Surrogate-model predictions

{"compound": "monoclinic HfO2", "space_group": "P21/c", "system": "Nb on Hf's site next to interstitial Fe", "method": "surrogate HSE", "complex binding energy ((Nb_Hf–Fe_i)′′ from Nb_Hf′ + Fe_i′, energy cost of separating the pair) [eV]": 0.3}
{"compound": "monoclinic ZrO2", "system": "tantalum–lithium defect pair (Ta_Zr–Li_Zr)", "method": "surrogate HSE", "remark": "shallow levels aren't counted", "E(-2/-3) - E_VBM [eV]": 5.18}
{"compound": "4H-SiC", "system": "vacancy–platinum defect pair (Vac_C–Pt_C)", "method": "estimated HSE", "complex binding energy (neutral defects, energy cost of separating the pair) [eV]": 2.87}